Estimates from a network trained on simulations for materials that may not exist.

Q: What does ML-LAK give for Cs6K4Rb5Li30P15 (space group P21/m)?
A: The estimated band-gap energy (incl. SOC) is 1.70 eV.

Q: What does ML-GW (G0W0@r²SCAN) give for CuWO2 (space group P63/mmc)?
A: The estimated band-gap energy (incl. SOC) is 1.20 eV.

Task: estimate the ML-DFT (r2SCAN) result for Y2Sc2In3Ir2 (space group Pmm2).
Answer: estimated band-gap energy (incl. SOC) 0.00 eV

Task: estimate the ML-DFT (r2SCAN) result for MnCoGa2 (space group P4/mmm).
Answer: estimated band-gap energy (incl. SOC) 0.00 eV

Task: estimate the ML-DFT (r2SCAN) result for Ta8VIr5Pd5Pt (space group Cm).
Answer: estimated band-gap energy (incl. SOC) 0.00 eV

Q: What does ML-DFT (r2SCAN) give for NiPd8Pt2 (space group C2/m)?
A: The estimated band-gap energy (incl. SOC) is 0.00 eV.

Task: estimate the ML-DFT (r2SCAN) result for CaY3In2 (space group Pmc21).
Answer: estimated band-gap energy (incl. SOC) 0.00 eV

Q: What does ML-r²SCAN+rVV10 give for Sr5Ca10Sn6Te6 (space group R-3m)?
A: The estimated band-gap energy (incl. SOC) is 0.32 eV.

Task: estimate the ML-hybrid DFT (HSE06) result for WSb8Cl6 (space group P-1).
Answer: estimated band-gap energy (incl. SOC) 1.12 eV

Q: What does ML-DFT (r2SCAN) give for Ni6IrPd (space group C2/m)?
A: The estimated band-gap energy (incl. SOC) is 0.00 eV.

Q: What does ML-hybrid DFT (HSE06) give for KBa2Ta3O10 (space group P4/mmm)?
A: The estimated band-gap energy (incl. SOC) is 3.41 eV.

Task: estimate the ML-HSE06+D3 result for Al2Ga2Hg5Te13 (space group Fmm2).
Answer: estimated band-gap energy (incl. SOC) 1.05 eV